Values estimated by a neural network for possibly hypothetical materials (not calculations).

Rh (rhodium), dilute Se solute by ML-r2SCAN -> enthalpy of dissolution of the solute from its elemental form 1.0 eV
Zn2SnGeP4 [Pmn21] by ML-HSE06 -> predicted energy band gap 1.5 eV
Ba4PtTi2O10 [Cmce] by ML-HSE06 -> high-frequency dielectric constant 4.3
MgAs2 [I4122], O on As's site by ML-HSE06 (remark: further charges may be stable) -> charge-state transition level (1+/0) referenced to the VBM 0.5 eV
KMgAlN2 [Cccm] by ML-r2SCAN -> average lattice thermal conductivity κ_L at 300 K without isotope scattering (Boltzmann transport equation, r2SCAN) 14 W/m·K
Th2Cu2Pb [Cmmm], (041) surface by ML-r2SCAN -> work function 3.4 eV
Sr2MnGaO6 [Fm-3m] by ML-r²SCAN+U -> bulk modulus B 173 GPa
SrMg7Cu33Ni2 [P321] by ML-r²SCAN+rVV10 -> predicted energy band gap 0.0 eV